Q: What does ML-HSE06 give for amorphous Sb16Se71S13 (at.%) (remark: a learned potential made the glass)?
A: The estimated band gap excluding tail states is 1.72 eV.

Q: What does ML-r2SCAN+D3 give for amorphous Ga11Si13Se76 (at.%) (remark: a learned potential made the glass)?
A: The estimated band gap excluding tail states is 1.61 eV.

Q: What does ML-HSE06 give for a-Te31.9Sr6.5O43.7N17.8 (remark: a learned potential made the glass)?
A: The estimated bandgap energy with band tails included is 2.77 eV.

Q: What does ML-HSE06 give for amorphous Ge29As11Se60 (at.%) (remark: a learned potential made the glass)?
A: The estimated band gap excluding tail states is 2.13 eV.

Task: estimate the ML-HSE06 result for amorphous As26Sb35Te20Se19 (at.%) (remark: a learned potential made the glass).
Answer: estimated band gap excluding tail states 1.39 eV

Q: What does ML-r²SCAN give for amorphous SiO2–La2O3 (74.2 mol% SiO2, 25.8 mol% La2O3) (remark: a learned potential made the glass)?
A: The estimated bandgap energy with band tails included is 4.56 eV.

Task: estimate the ML-HSE06 result for amorphous Ta2O5–Al2O3–SiO2–La2O3 (24.6 mol% Ta2O5, 23 mol% Al2O3, 36.1 mol% SiO2, 16.4 mol% La2O3) (remark: a learned potential made the glass).
Answer: estimated bandgap energy with band tails included 5.25 eV

Q: What does ML-r²SCAN give for amorphous MgO–GeO2 (53 mol% MgO, 47 mol% GeO2) (remark: a learned potential made the glass)?
A: The estimated bandgap energy with band tails included is 3.53 eV.

Task: estimate the ML-HSE06 result for amorphous SiO2–La2O3–Ta2O5 (63.9 mol% SiO2, 27.2 mol% La2O3, 8.8 mol% Ta2O5) (remark: a learned potential made the glass).
Answer: estimated bandgap energy with band tails included 5.54 eV

Task: estimate the ML-HSE06 result for amorphous Si0.55Sr0.45O1.17N0.26 (remark: a learned potential made the glass).
Answer: estimated bandgap energy with band tails included 4.25 eV

Q: What does ML-HSE06 give for amorphous Ge18S82 (at.%) (remark: a learned potential made the glass)?
A: The estimated band gap excluding tail states is 3.22 eV.

Q: What does ML-r²SCAN give for amorphous SiO2–Ta2O5 (94.2 mol% SiO2, 5.8 mol% Ta2O5) (remark: a learned potential made the glass)?
A: The estimated bandgap energy with band tails included is 4.62 eV.

Q: What does ML-HSE06 give for amorphous SiO2–Al2O3 (71.8 mol% SiO2, 28.2 mol% Al2O3) (remark: a learned potential made the glass)?
A: The estimated bandgap energy with band tails included is 5.78 eV.

Q: What does ML-HSE06 give for amorphous Sb32S68 (remark: a learned potential made the glass)?
A: The estimated band gap excluding tail states is 1.96 eV.

Q: What does ML-r²SCAN give for amorphous Si86Y11Al3 oxynitride with 23% N (remark: a learned potential made the glass)?
A: The estimated bandgap energy with band tails included is 3.74 eV.

Task: estimate the ML-HSE06 result for amorphous Al21Pt11Ga8Se60 (at.%) (remark: a learned potential made the glass).
Answer: estimated band gap excluding tail states 2.33 eV